- monoclinic In₃ScSe₆ (P2₁/m, no. 11): ML-r²SCAN+rVV10 hole mass 0.95 mₑ
- monoclinic MnNiDy₂O₆ (P2₁/c, no. 14): ML-r²SCAN+U and HSE06 ε∞ 5.32
- hexagonal Ni₅O₄S (P6₃/mmc, no. 194), (101̄1)-oriented surface, from the bulk band edges: ML-hybrid DFT (HSE06) ionization potential (IP) 5.69 eV
- Pnnm CaCl2(010) on Amm2 KNbO3(100): ML-r²SCAN+rVV10 (remark: this method failed a lab check) work per unit area to separate the interface into two free surfaces 0.54 J/m2